Estimated by a model fitted to DFT

{"compound": "molybdenite (MoS2)", "space_group": "P6_3/mmc", "system": "chromium–sodium complex (Cr(i)–Na(i))", "method": "ML-HSE06 hybrid DFT", "E_b (E_F at the VBM, energy cost of separating the pair) [eV]": -0.64}